Values estimated by a neural network for possibly hypothetical materials

[ML-r²SCAN] hexagonal SrPdSb [P63/mmc, #194], V_Pd⁰, Pd-rich chemical potentials: formation enthalpy = 1.04 eV
[ML-r²SCAN] orthorhombic AgAu3Sn2(001) [Cmcm, #63]: E_surf = 0.68 J/m2
[ML-r2SCAN+U] AgZrO4 [P-1]: bulk modulus K = 127 GPa
[ML-r2SCAN with HSE06 band edges] AgCuInGaTe4 [I-4], In on Ga's site (remark: further charges may be stable): E(+/0) - E_VBM = 0.01 eV
[ML-r2SCAN with HSE06 band edges] rocksaline MgMoN2, Nb_Mo (remark: further charges may be stable): E(0/−) - E_VBM = 0.01 eV
[ML-r²SCAN] amorphous Ni67W27Cu6 (remark: a learned potential made the glass): energy of formation ΔEf = 0.15 eV atom⁻¹
[ML-r²SCAN] NiAl on ZnS(001): γ_int = 1.15 J/m2
[ML-r2SCAN+rVV10] tetragonal Ba4P2Te(100) [I-42d, #122]: ionisation energy = 3.47 eV